Output of a DFT surrogate for known or invented materials (not calculations)

Ti₃Cu₄ on top of AlSb(001)
functional: ML-r²SCAN with HSE06 band edges
remark: this method failed a lab check
electron injection barrier: 0.88 eV

Ba₄Ra₂Ca₃O₉ (C2/c, monoclinic), missing O atom (v_O)
functional: ML-DD-RSH-CAM
remark: further charges may be stable
(1+/0) donor level above the valence band: 4.45 eV

β-(Al₀.₂₅Ga₀.₇₅)₂O₃–β-Lu₀.₅In₀.₂₅Ga₁.₂₅O₃ heterointerface, strained to β-Al₀.₇₅Ga₁.₂₅O₃ (2̄01)
functional: an ML model of a dielectric-dependent hybrid + spin-orbit coupling
remark: this method failed a lab check
band offset VBM(β-Al₀.₅Ga₁.₅O₃) − VBM(β-Lu₀.₅In₀.₂₅Ga₁.₂₅O₃): -0.42 eV

B4AsP3 (Imm2)
functional: ML-r²SCAN+rVV10
E_form: -0.38 eV per atom